Predictions of a model fitted to DFT for real and hypothetical materials (not simulated directly).

We ran ML-r2SCAN meta-GGA on tetragonal La2Pu3HfZn3 (P4/mmm) and found that its minimum plasma frequency is 1.35 eV.
We ran ML-r2SCAN meta-GGA on cubic RbBaZnIO6 (F-43m) and found that its cohesive energy Ec is 3.87 eV per atom.
When monoclinic C4H16Br4CuN6 (C2/c) is calculated with ML-r2SCAN+rVV10, the m*_DOS,h is 5.8 m0.
When CuSnSiO5 (Pnna) is calculated with ML-r2SCAN+rVV10, the cell volume per atom is 11.8 A^3/atom.
We ran ML-r2SCAN meta-GGA on La3Pd3Zn8 (Immm) and found that its optical dielectric constant (imaginary part, 633 nm) is 18.0.
When TiMn3Cu2Ge6Ir4 (R3) is calculated with ML-r2SCAN meta-GGA, the C12 is 116 GPa.
We ran ML-r2SCAN+rVV10 on triclinic MnH10C4OS2Cl3 (P1) and found that its energy spacing of the two uppermost valence bands is 0.401 eV.
When trigonal Y6Ga11Ni3W (P-3m1) is calculated with ML-r2SCAN meta-GGA, the 633 nm reflectance is 54.3 %.